| Crystal | Space group | Case | Method | Remark | Result |
|---|---|---|---|---|---|
| Cd2Si | Pnma | - | ML-DFT (r2SCAN) | without LO-TO splitting | highest optical phonon frequency at Γ 294 cm-1 |
| BaAg2Sn2 | C2/m | neutral Ag vacancy, Ag-rich | ML-DFT (r2SCAN) | - | formation enthalpy 0.64 eV |
| Li29Mg6Ni4 | I4/mmm | (213) surface plane | an ML model of the study of adsorption in HSE06 (starting from r2SCAN's structures) | - | Ead of O using HSE06 -2.46 eV |
| In0.6875Ga0.3125As0.5625P0.4375/HgMgS (Hg content 68.75%) heterostructure on a (001) Zn0.25Cd0.75Se substrate | - | - | ML-HSE06+SOC | this method failed a lab check | barrier height for electrons going from In0.6875Ga0.3125As0.5625P0.4375 to Hg0.6875Mg0.3125S -0.33 eV |